Approximate values from a learned model for possibly hypothetical materials:

With ML-r²SCAN, we obtain for ScHf₅P₄ (scandium hafnium phosphide) (space group C2/m, monoclinic) a formation energy of -1.23 eV per atom.
Calculations on the LaScO₃/Sr₀.₅Ba₀.₅HfO₃ heterojunction, (001) orientation, at the in-plane lattice constant of Ba₀.₅Ca₀.₅HfO₃ with an ML model of a dielectric-dependent hybrid + spin-orbit coupling (remark: this method failed a lab check) yield an electron barrier from the first layer into the second of -0.59 eV.
Calculations on AlHgS₃ (aluminum mercury sulfide) (space group P2₁/c, monoclinic) with ML-r²SCAN+rVV10 (remark: without LO-TO splitting) yield a highest zone-center phonon of 512 cm⁻¹.
With ML-HSE06, we obtain for amorphous Ca40Sb39Sr21 oxynitride with 29% N (remark: a learned potential made the glass) a predicted gap with tail states of 3.02 eV.
Calculations on VSi2Pd6 (space group Fmmm) with ML-r²SCAN yield a plasma frequency of 3.10 eV.
With ML-r²SCAN+rVV10, we obtain for Tl₂Fe₂SnTe₄ (thallium iron tin telluride) (space group Ibam, orthorhombic) a formation energy of -0.18 eV per atom.
Calculations on glassy Sc₀.₇₈Y₀.₂₂O₁.₂₅N₀.₁₇ with ML-r²SCAN (remark: a learned potential made the glass) yield a predicted gap with tail states of 3.17 eV.
Calculations on IrPd₂Co₅ intermetallic (space group Fmmm, orthorhombic) with ML-r²SCAN yield a predicted band gap of 0.00 eV.